Machine-learning estimates, not calculations

[estimated HSE06] bixbyite In2O3, Nb on In's site next to Zr on In's site: binding energy with pair and constituents neutral = -0.56 eV
[ML-predicted HSE06] polar orthorhombic HfO2, Be replacing a Hf atom paired with Sr at a Hf site: binding energy (positive if they attract) (between neutral defects) = 2.13 eV
[ML-HSE06] rutile TiO2 (P42/mnm), nearest-neighbor pair of a Ti vacancy and substitutional La on the Ti sublattice: pair binding energy (La_Ti(-1) + v_Ti(0) → La_Ti–v_Ti(-1)) = 0.59 eV
[ML-HSE06] C (Fd-3m), nearest-neighbor pair of a N atom occupying a C site and a Cl_C substitution: pair binding energy for a Fermi level at the valence band's top = -1.52 eV